Estimates for ideal, clean interfaces

| crystal | method | remark | work of separation [J/m²] |
|---|---|---|---|
| YCu5(11-21) on top of RuO2(100) | surrogate r2SCAN+rVV10 | - | 2.8 |
| K(100) on top of Zr2Si(101) | surrogate r2SCAN+rVV10 | - | 0.79 |
| TaS3(10-1) on top of Zr2InN(10-10) | surrogate r2SCAN+rVV10 | - | 1.48 |
| TiN(100) on top of PtGe2(110) | surrogate r2SCAN+rVV10 | - | 1.1 |
| BaSe(100) on top of La2Sn2O7(100) | surrogate r2SCAN+rVV10 | - | 1.17 |
| Fd-3m HfW2(111) on R-3m Sb2Te2Se(0001) | surrogate r2SCAN+rVV10 | this method failed a lab check: work of separation | 2.67 |
| YPd3(100) on top of trigonal La2O3(0001) | surrogate r2SCAN+rVV10 | this method failed a lab check: work of separation | 1.25 |
| Ti3AlN(100) on top of SnF4(001) | surrogate r2SCAN+rVV10 | this method failed a lab check: work of separation | 4.1 |
| NbAs(101) on top of LaPd3(111) | surrogate r2SCAN+rVV10 | - | 2.19 |
| P4/mmm TiAl(101) on Fm-3m Pd(111) | surrogate r2SCAN+rVV10 | - | 5.36 |
| Pt2Si(100) on top of BaCu2O2(001) | surrogate r2SCAN+rVV10 | this method failed a lab check: work of separation | 1.4 |
| TmIn3(111) on top of LaZn5(0001) | surrogate r2SCAN+rVV10 | - | 2.18 |
| C2/c Lu2SiO5(10-1) on Cccm SrGa2Te4(110) | surrogate r2SCAN+rVV10 | - | 0.78 |
| Pd3Sn(100) on top of CuAl2(101) | surrogate r2SCAN+rVV10 | - | 3.94 |
| TiC(100) on top of cubic GaN(100) | surrogate r2SCAN+rVV10 | this method failed a lab check: work of separation | 3.55 |
| VH2(111) on top of AlB2-type YSi2(11-20) | surrogate r2SCAN+rVV10 | - | 1.6 |
| SrAg5(10-10) on top of W2B(001) | surrogate r2SCAN+rVV10 | - | 2.83 |
| MnGa(001) on top of cubic GeTe(100) | surrogate r2SCAN+rVV10 | this method failed a lab check: work of separation | 2.17 |
| C2/m Ti8Se3(001) on Pm-3m TiIr3(110) | surrogate r2SCAN+rVV10 | - | 4.78 |
| I4/mcm Ir3Si(101) on F-43m AgI(111)B | surrogate r2SCAN+rVV10 | this method failed a lab check: work of separation | 1.3 |
| YB4(100) on top of InBi(001) | surrogate r2SCAN+rVV10 | - | 1.37 |
| WB(112) on top of Al(100) | surrogate r2SCAN+rVV10 | - | 3.07 |
| LaZn(100) on top of SrO2(001) | surrogate r2SCAN+rVV10 | this method failed a lab check: work of separation | 6.83 |
| Bi2MgO6(110) on top of InS(100) | surrogate r2SCAN+rVV10 | - | 1.01 |